Estimated by a model fitted to DFT

Task: estimate the ML-predicted HSE06 hybrid DFT result for O on Si's site next to interstitial Cl in 3C-SiC (space group F-43m).
Answer: binding energy for O(Si)⁰ + Cl(i)¹⁻ -> (O(Si)–Cl(i))¹⁻ (energy released on pairing) 2.47 eV

Q: What does ML-HSE06 hybrid DFT give for interstitial vanadium complexed with Be at the B position in zinc-blende boron nitride (remark: shallow levels aren't counted)?
A: The transition level ε(0/1-) measured from the VBM is 5.3 eV.

Task: estimate the ML-predicted HSE06 hybrid DFT result for a vacant Si site complexed with La at the Si position in zinc-blende SiGe (space group F-43m, #216) (compositionally ordered alloy) (remark: shallow levels aren't counted).
Answer: transition level ε(1+/0) measured from the VBM 0.26 eV

Task: estimate the ML-predicted HSE06 hybrid DFT result for interstitial H next to interstitial O in zinc-blende CdTe (space group F-43m).
Answer: binding energy for neutral defects (energy released on pairing) 0.4 eV